# Estimates from a network trained on simulations for known or invented materials (not first-principles results)

The (601) surface of iridium copper arsenide (Ir3Cu4As4) in No. 12 was studied in ML-r²SCAN, where its surface energy σ equals 0.88 J/m^2. palladium containing dissolved silicon at 600 kelvin was studied in ML-r²SCAN, where its free energy of grain boundary segregation equals -0.94 eV. Within ML-r²SCAN, the crystalline Zr3ScN4–Al2O3 interface, interfacial oxygen 4.5 nm⁻² (remark: a learned potential made the glass; this method failed a lab check) is found to have an effective work function of 4.51 eV. Within an ML model of a learned potential, melt-quenched amorphous SiO2–Sc2O3–La2O3 (85.1 mol% SiO2, 9.2 mol% Sc2O3, 5.7 mol% La2O3) is found to have a ρ_mass of 2.82 g/cm3.